Si0.625Ge0.375/Si0.3125Ge0.6875 on Al0.1875Ga0.8125As(001)
functional: ML-HSE06 with spin–orbit coupling
remark: this method failed a lab check
VBO (first layer relative to the second layer): -0.17 eV

monoclinic N3PTi in C2/c
functional: ML-r2SCAN
electron effective mass m*: 1.25 m_0